Machine-learning estimates for known or invented materials (not calculations).

When the (111) surface of LaGaF6 (Fm-3m) (from the bulk band edges) is calculated with ML-r2SCAN, the ionization energy is 10.11 eV.
When the (11-1) surface plane of Ba$_2$YWO$_6$ (barium yttrium tungsten oxide) (C2/m) (from the bulk band edges) is calculated with ML-HSE06, the ionization energy is 2.55 eV.
When the (11-20) surface plane of MnPo (P6$_3$mc) (from the bulk band edges) is calculated with ML-HSE06, the ionization energy is 5.57 eV.
When the (210) surface of Ba3LuW2N7 (Pc) (from the bulk band edges) is calculated with ML-HSE06, the ionization energy is 4.08 eV.
When BiPtSbO6(10-10) (P312, #149) (from the bulk band edges) is calculated with ML-r2SCAN, the ionization energy is 6.05 eV.
We ran ML-r²SCAN+rVV10 on the (130) surface plane of CsZnSbS$_3$ (C2/c) (from the bulk band edges) and found that its ionization energy is 5.02 eV.
When the (210) surface plane of ScOsO$_4$ (scandium osmium oxide) (P2$_1$/c) (from the bulk band edges) is calculated with ML-r2SCAN, the ionization energy is 6.13 eV.
We ran ML-r2SCAN on the (112) surface plane of Sr$_2$CdAl$_6$O$_{12}$ (strontium cadmium aluminum oxide) (P-1) (from the bulk band edges) and found that its ionization energy is 6.79 eV.
When the (100) surface of KAu (Pm-3m) (from the bulk band edges) is calculated with ML-r2SCAN, the ionization energy is 3.85 eV.
We ran ML-HSE06 on the (110) surface plane of Sr$_2$MgSO$_6$ (I4/m) (from the bulk band edges) and found that its ionization energy is 5.17 eV.
When the (111) surface plane of K$_2$CeYS$_4$ (potassium cerium yttrium sulfide) (P2/m) (from the bulk band edges) is calculated with ML-HSE06, the ionization energy is 4.16 eV.
We ran ML-HSE06 on the (2-10) surface plane of Mo$_2$S$_5$ (molybdenum sulfide) (P1) (from the bulk band edges) and found that its ionization energy is 5.80 eV.